| crystal | space group | functional | remark | result |
|---|---|---|---|---|
| Ir<sub>2</sub>Y<sub>3</sub>Si<sub>3</sub> | #189 | ML-r²SCAN | - | S-wave velocity V<sub>S</sub> 2.63 km s⁻¹ |
| C<sub>8</sub>H<sub>24</sub>PGaSi<sub>2</sub> | #2 | ML-r2SCAN+rVV10 shifted to the HSE06 gap | - | constringence 40.3 |
| LiSiGaO<sub>4</sub> | #82 | ML-r2SCAN shifted to the HSE06 gap | - | static refractive index n(0) 1.61 |
| a-Ge–Te–Se (15 at.% Ge, 32 at.% Te and 53 at.% Se) | - | ML-r2SCAN+rVV10 | a learned potential made the glass | average bond length 2.506 angstrom |